# Approximate values from a learned model for materials that may not exist

* Ta2AlC (0001) on aluminum (100): ML-r2SCAN+rVV10 (remark: this method failed a lab check) work of separation 4.34 J/m²
* cubic calcium zirconate (100) with a Ti2GaN (0001) overlayer: ML-r2SCAN+rVV10 with HSE06 band edges (remark: this method failed a lab check) electron barrier 0.66 eV
* germanium–AlxGa1−xAs (x = 0.75) heterointerface, pseudomorphic on GaP(001): ML-HSE06+SOC (remark: this method failed a lab check) hole barrier from the first layer into the second 1.13 eV
* W4Pt3Ga2Tl3 (space group C2/m, monoclinic): ML-r2SCAN meta-GGA bulk modulus 73 GPa
* Li3Sc3Si4Ge2O18 (space group P21/m): ML-r2SCAN meta-GGA shear modulus 57 GPa
* amorphous Si80Li20 oxide: ML-r2SCAN with HSE06's shift (remark: a learned potential made the glass; this method failed a lab check) predicted Tauc gap 7.22 eV
* β-(AlxGa1−x)2O3 (x = 0.375)–β-Al0.25In0.25Ga1.5O3 heterointerface, pseudomorphic on β-Al0.5Ga1.5O3(−201): an ML model of a dielectric-dependent hybrid+SOC (remark: this method failed a lab check) electron barrier from the first layer into the second -0.52 eV
* WCsNSe2 (space group Pbcm, orthorhombic), vacancy on the selenium sublattice: ML-HSE06 hybrid DFT (remark: further charges may be stable) transition level above valence band (0/-1) 1.84 eV